Machine-learning estimates, not calculations

| compound | space group | system | theory | remark | result |
|---|---|---|---|---|---|
| beta-gallia | - | Sb<sub>Ga</sub>-C<sub>Ga</sub> associate | ML-HSE06 | - | association energy (positive = bound) for Fermi level at the host's own trapped hole's level -0.24 eV |
| carborundum | P6<sub>3</sub>mc, No. 186 | interstitial vanadium diffusion, 4H, +3 charge state | ML-r2SCAN | - | migration barrier 2.73 eV |
| hafnium dioxide | P2<sub>1</sub>/c, No. 14 | C<sub>i</sub> migration, monoclinic, +2 charge state | surrogate HSE06 | - | migration barrier 1.43 eV |
| α-quartz silicon dioxide | P3<sub>2</sub>21, No. 154 | N<sub>i</sub>-Sb<sub>Si</sub> associate | ML-predicted HSE06 | - | association energy (positive = bound) for Sb<sub>Si</sub>[-1] + N<sub>i</sub>[-1] ⇌ (Sb<sub>Si</sub>-N<sub>i</sub>)[-2] -0.39 eV |
| wurtzite gallium(III) nitride | - | Li<sub>i</sub>-Sn<sub>Ga</sub> associate | ML-predicted HSE06 | - | association energy (positive = bound) for Sn<sub>Ga</sub>[+1] + Li<sub>i</sub>[+1] + 2 e⁻ ⇌ (Sn<sub>Ga</sub>-Li<sub>i</sub>)[0] -0.13 eV |
| diamond cubic elemental silicon | Fd-3m, No. 227 | Y<sub>Si</sub>-Sn<sub>Si</sub> associate | ML-HSE06 | shallow levels aren't counted | E(0/-1) - E<sub>VBM</sub> 0.7 eV |
| theta-aluminium oxide | - | N<sub>O</sub>-B<sub>Al</sub> associate | estimated HSE06 | - | association energy (positive = bound) for neutral defects 0.38 eV |
| zinc-blende GaAs | F-43m | Ca on Ga's site next to W on Ga's site | estimated HSE06 | shallow levels aren't counted | E(+2/+1) - E<sub>VBM</sub> 0.43 eV |
| wurtzite aluminium nitride | - | Be<sub>i</sub>-Si<sub>Al</sub> associate | ML-predicted HSE06 | - | association energy (positive = bound) for Si<sub>Al</sub>[+1] + Be<sub>i</sub>[+2] ⇌ (Si<sub>Al</sub>-Be<sub>i</sub>)[+3] -1.16 eV |
| monoclinic ZrO2 | P21/c | Ba on Zr's site next to C on O's site | ML-HSE06 | - | association energy (positive = bound) for Fermi level at the host's own trapped hole's level 0.95 eV |
| zircon (ZrSiO<sub>4</sub>) | - | Mg<sub>Zr</sub>-Cd<sub>Si</sub> associate | estimated HSE06 | - | association energy (positive = bound) for Cd<sub>Si</sub>[-1] + Mg<sub>Zr</sub>[-2] ⇌ (Cd<sub>Si</sub>-Mg<sub>Zr</sub>)[-3] -0.12 eV |
| 2H-molybdenum(IV) sulfide | - | O<sub>i</sub>-F<sub>S</sub> associate | ML-HSE06 | - | association energy (positive = bound) for neutral defects 0.51 eV |
| carbon | Fd-3m, No. 227 | Cu<sub>i</sub> migration, diamond-cubic, -1 charge state | surrogate r2SCAN | - | migration barrier 1.71 eV |